Si2O3Se (space group Cm)
functional: ML-r2SCAN
shear modulus G: 17.8 GPa

Ca₂ZrReO₆ (space group R3m)
functional: ML-r2SCAN
ΔHf: -2.90 eV per atom

Nd9Nb6In3C8 (space group P-31m), (10-11) surface
functional: ML-r2SCAN
specific surface energy: 1.39 J/m^2

ZrS(001) on In₂Se₃(101̄0)
functional: ML-r2SCAN+rVV10 with HSE06 band edges
remark: this method failed a lab check
electron Schottky barrier: 0.22 eV

BaHf(BO₃)₂ (space group R3̄c), B-site Si, optimal growth conditions for forming the defect
functional: ML-r2SCAN with HSE06 band edges
remark: further charges may be stable
defect formation energy with EF halfway between the VBM and CBM: 1.60 eV

Cs₂SiSe₄(111̄) slab (space group C2/m), from the bulk band edges
functional: ML-r2SCAN+rVV10
ionization potential: 4.43 eV

PrH₂(111)/Sb₂Te₃(0001) junction
functional: ML-r2SCAN+rVV10
remark: this method failed a lab check
ideal work of separation: 0.97 J/m^2

C2/c Ta2O5(110) on Pmn21 Cu2ZnSiS4(010)
functional: ML-r2SCAN+rVV10 with HSE06 band edges
hole barrier from Ta₂O₅ into Cu₂ZnSiS₄: -2.02 eV

a-Si₁₅.₁Ta₁₀.₇Sr₈.₆O₆₅.₆
functional: an ML model of a learned potential
density: 4.64 g/cc

Ca₄ZrSn₃Si₄O₂₀ (space group P1̄)
functional: ML-PBE0
remark: without LO-TO splitting
highest Γ-point phonon frequency: 1017 cm^-1

YAu₃Al₇ (space group R3̄c)
functional: ML-r2SCAN
shear modulus G: 70 GPa

aluminum (Al), Mg at infinite dilution
functional: ML-r2SCAN
enthalpy of dissolution of the solute from its elemental form: 0.29 eV